- Bi2FeO(TeO3)2Cl3 in P21/m: ML-r²SCAN+U+rVV10 and HSE06 ε∞ 4.8
- Ba9Sc2S12 in C2/m, (20-1) surface, from the bulk band edges: ML-r²SCAN+rVV10 ionisation energy 4.5 eV